Machine-learning estimates, not calculations

Q: What does ML-predicted HSE06 give for an extra, interstitial F atom beside a Te_O substitution in monoclinic HfO2 in P21/c?
A: The charge-conserving binding energy for Te_O(-2) + F_i(-1) → Te_O–F_i(-3) is 0.6 eV.

Task: estimate the ML-predicted HSE06 result for the Fe_Hf-N_O pair in HfZrO4 in Pc (an ordered alloy).
Answer: binding energy for E_F pinned at the host's own trapped hole's level 1.03 eV